Estimates, from a fitted model

Table. ML-estimated energy gap [electron-volts].
KCuSnSe2.92S0.08 | 1.19
FeI3 | 2.65
Sr7In2S6F8 (C2/m, #12) | 2.78
CaV2O3.96Si0.04 | 1.25
Bi1.98I0.02Te3 | 0.19
Sn0.9Ba0.1S | 1.29
CsScTe2 | 1.78
CaMgSF | 3.05
Rb0.9Cs0.1YTe3O8 | 3.49
CaLi3.97Na0.03N2 | 2.20
NiS1.64Se0.36 | 0.34
K2PdTe4.7Se5.3 | 1.18
K4Ca3Mg6C5N13 | 3.89
YCuBTe4 | 0.72
Cs3Sb1.39Bi0.61Cl9 (P321, #150) | 2.80
Cd2TeSe | 1.44
Pnma Ho2FeO4 | 2.57
Al2In4O9 | 3.80
Na6PS5I | 3.19
EuCdGe0.2Hf0.8S4 | 2.15
CdCu2GeSe0.91S3.09 | 1.87
K4CdI6 | 4.10
KSb(SeO4)2 | 4.02
ScN0.85C0.15 | 0.86